Estimates, from a fitted model

# ML-estimated coefficient of thermal expansion [10⁻⁶/K]; ML-estimated formation energy [eV/atom]
Cs3Na(MoSe4)2 is 31 -0.92
ScTiCoNi is 12 -0.44
Ag0.9Cs0.1NbO3 is 9 -2.13
Sm0.015La0.135Cu0.15Te0.7 is 16 -0.77
Mn2Gd2O7 is 7.6 -2.88
V0.58In0.42 is 11 -0.04
SrPbV2O8 is 8.0 -2.27
Sr2PtHfO6 is 7.9 -2.75